Learned estimates of DFT results for materials that may not exist.

When Ag(111) on Sn-ended SrSnO3(010) (orthorhombic perovskite structure) is calculated with ML-r2SCAN+rVV10 (remark: this method failed a lab check), the work of separation is 1.22 J/m².